Task: estimate the ML-DFT (r2SCAN) result for Cr₃Si/CdSe (0001).
Answer: interface energy 1.68 J/m²

Task: estimate the ML-DFT (r2SCAN) result for ZrIr₂/ZnS (001).
Answer: interface energy 0.55 J/m²

Task: estimate the ML-DFT (r2SCAN) result for Sr on Ga2AsP(001).
Answer: interface energy -2.39 J/m²

Task: estimate the ML-DFT (r2SCAN) result for ScAs/CdSe (0001).
Answer: interface energy -0.34 J/m²

Q: What does ML-DFT (r2SCAN) give for TaNi2 on GaAs(110)?
A: The interface energy is 1.07 J/m².

Task: estimate the ML-DFT (r2SCAN) result for ZrB₂/InP (001).
Answer: interface energy 1.28 J/m²

Q: What does ML-DFT (r2SCAN) give for Nb₃In/InAlAs₂ (110)?
A: The interface energy is 0.62 J/m².

Q: What does ML-DFT (r2SCAN) give for Nb₃Te/Si (110), with interfacial As?
A: The interface energy is 0.33 J/m².

Task: estimate the ML-DFT (r2SCAN) result for HfH₂/AlGaAs₂ (001).
Answer: interface energy 0.79 J/m²

Task: estimate the ML-DFT (r2SCAN) result for Sb/ZnSe (001).
Answer: interface energy 0.67 J/m²

Q: What does ML-DFT (r2SCAN) give for YSb/AlGaN₂ (0001)?
A: The interface energy is 0.80 J/m².

Q: What does ML-DFT (r2SCAN) give for VGe₂/4H-SiC (0001̄)?
A: The interface energy is 2.01 J/m².

Task: estimate the ML-DFT (r2SCAN) result for Hf₄CuSi₄/diamond (110).
Answer: interface energy 3.52 J/m²

Task: estimate the ML-DFT (r2SCAN) result for Nb3Pt on diamond(110).
Answer: interface energy 3.59 J/m²

Task: estimate the ML-DFT (r2SCAN) result for Zr₃Ga₂/GaAs (110).
Answer: interface energy -0.01 J/m²

Q: What does ML-DFT (r2SCAN) give for ErAu/4H-SiC (0001)?
A: The interface energy is 1.49 J/m².

Task: estimate the ML-DFT (r2SCAN) result for MoIr/InAs (001).
Answer: interface energy 1.26 J/m²

Task: estimate the ML-DFT (r2SCAN) result for PtSn₄/CdS (101̄0).
Answer: interface energy 0.59 J/m²

Task: estimate the ML-DFT (r2SCAN) result for ScRh₃/GaN (0001).
Answer: interface energy 0.87 J/m²

Task: estimate the ML-DFT (r2SCAN) result for ScNi/GaN (0001).
Answer: interface energy -0.20 J/m²

Task: estimate the ML-DFT (r2SCAN) result for Cu2As on AlN(000-1).
Answer: interface energy 1.66 J/m²

Q: What does ML-DFT (r2SCAN) give for NbSn₂/3C-SiC (001)?
A: The interface energy is 2.12 J/m².

Task: estimate the ML-DFT (r2SCAN) result for Ag₃Sn/AlN (0001̄).
Answer: interface energy 1.82 J/m²

Q: What does ML-DFT (r2SCAN) give for ScPd/Ge (110)?
A: The interface energy is 0.10 J/m².

Task: estimate the ML-DFT (r2SCAN) result for Y₃Si₅/α-Ga₂O₃ (112̄0).
Answer: interface energy -4.25 J/m²

Q: What does ML-DFT (r2SCAN) give for LaGa₂/diamond (110)?
A: The interface energy is 4.02 J/m².

Q: What does ML-DFT (r2SCAN) give for ZrCu₅/GaP (110)?
A: The interface energy is 0.52 J/m².

Q: What does ML-DFT (r2SCAN) give for K on GaAs(001)?
A: The interface energy is -0.28 J/m².

Task: estimate the ML-DFT (r2SCAN) result for Zr₃Cu₄Si₂/GaSb (110).
Answer: interface energy 0.64 J/m²

Task: estimate the ML-DFT (r2SCAN) result for VIr/H-terminated diamond (001).
Answer: interface energy 2.97 J/m²

Task: estimate the ML-DFT (r2SCAN) result for Rh2Si on AlGaN2(10-10).
Answer: interface energy 1.87 J/m²

Task: estimate the ML-DFT (r2SCAN) result for Zr₅Ge₃/CdS (101̄0).
Answer: interface energy -0.53 J/m²